Surrogate-model predictions

1. hexagonal PtSn(10-10)/hexagonal MnTe(0001) interface: estimated r²SCAN+rVV10 (remark: this method failed a lab check: work of separation) work of interfacial separation 0.9 J m-2
2. Zr(0001) on MoSi<sub>2</sub>(110) (molybdenum disilicide type): estimated r²SCAN+rVV10 (remark: this method has passed no lab check, and failed one on pairs that react) work of separation (WoS) 4 J m-2
3. cubic ScPd<sub>3</sub>(110)/rhombohedral LaAlO<sub>3</sub>(10-14) interface: estimated r²SCAN+rVV10 (remark: this method failed a lab check: work of separation) work of interfacial separation 1.9 J m-2
4. trigonal AgScSe<sub>2</sub>(0001)/orthorhombic Pb<sub>3</sub>O<sub>4</sub>(110) interface: estimated r²SCAN+rVV10 work of interfacial separation 0.8 J m-2